Crystal & Method & Mass density (ρ) [g cm⁻³] \\
\hline
amorphous Si60Y40 oxynitride with 22% N & an ML model of a learned potential & 3.73 \\
amorphous Ge0.23Si0.08Se0.69 & an ML model of a learned potential & 3.65 \\
amorphous GaMgOxNy (Ga:Mg = 68:32, O:N = 91:9) & an ML model of a learned potential & 3.90 \\
amorphous Si0.16Sb0.03Te0.81 & an ML model of a learned potential & 5.09 \\